Rough figures, taken from calculations and perturbed at random

## hexagonal BeO (beryllium oxide) (P6_3mc), diffusion of interstitial La, wurtzite, q = +3
approximate r2SCAN results
energy barrier for three-dimensional migration: 3.06 eV

## cubic Cu2O (cuprous oxide) (Pn-3m), diffusion of interstitial Li, cuprite, q = +1
approximate r2SCAN results
energy barrier for three-dimensional migration: 0.22 eV

## cubic C (carbon) (Fd-3m), diffusion of interstitial O, diamond-cubic, q = 0
approximate HSE06 results
energy barrier for three-dimensional migration: 2.96 eV

## cubic GaSb (gallium antimonide) (F-43m), diffusion of interstitial Ta, zinc-blende, q = +1, unpaired electrons: 2
approximate r2SCAN results
remark: The search reached its limit of time before it had tried every likely hop, so a lower path is likelier than usual
energy barrier for three-dimensional migration: 1.81 eV

## Al (Fm-3m), Pt migration by the vacancy mechanism, fcc, on Al's site, paired with a vacancy of Al
approximate r2SCAN results
energy barrier for three-dimensional migration: 1.2 eV

## cubic GaAs (gallium arsenide) (F-43m), vacancy-mediated Al diffusion on the Ga sublattice, zinc-blende, q = -3
approximate HSE06 results
energy barrier for three-dimensional migration: 1.48 eV

## orthorhombic HfO2 (hafnium oxide) (Pca2_1), vacancy-mediated Zr diffusion on the Hf sublattice, polar orthorhombic, q = -4
approximate r2SCAN results
remark: The r2SCAN search in 96 sites also met a path whose top is at only about 2.3 eV
energy barrier for migration within the (0 1 0) plane: 2.87 eV

## cubic MgO (magnesium oxide) (Fm-3m), diffusion of interstitial Al, rock-salt, q = +1
approximate r2SCAN results
energy barrier for three-dimensional migration: 1.12 eV

## cubic Ge (germanium) (Fd-3m), diffusion of interstitial Na, diamond-cubic, q = +1
approximate r2SCAN results
energy barrier for three-dimensional migration: 0.54 eV

## cubic TiN (titanium nitride) (Fm-3m), vacancy-mediated In diffusion on the Ti sublattice, rock-salt
approximate r2SCAN results
energy barrier for three-dimensional migration: 3.51 eV

## monoclinic ZrO2 (zirconia) (P2_1/c), vacancy-mediated Al diffusion on the Zr sublattice, monoclinic, q = -5
approximate r2SCAN results
remark: The guest and the vacancy have formal charges of one sign, so they may repel, and be kept together only by the definition
energy barrier for migration along [0 0 1]: 2.14 eV

## Sc2O3 (Ia-3), Ti migration by the interstitial mechanism, bixbyite, charge +2, unpaired electrons: 2
approximate r2SCAN results
energy barrier for three-dimensional migration: 2.2 eV